ML-r²SCAN gives tetragonal Sc2HfTaRu4 (space group P4/mmm) a resistivity at 300 K of 4.22 μΩ cm. ML-r²SCAN predicts that trigonal ScSiS (space group P3m1) has a resistivity at 300 K of 33.8 μΩ cm.